Calculated results with some random noise added

compound, system, theory, remark, distance of the -2/-3 level below the conduction band [eV]
α-Al2O3, Zn occupying one Al site and a single C atom replacing O on neighbouring sites, approximate HSE06, C_O–Zn_Al(-2) is lower with its parts further apart; C_O–Zn_Al(-3) has rearranged away from the named sites, 3.13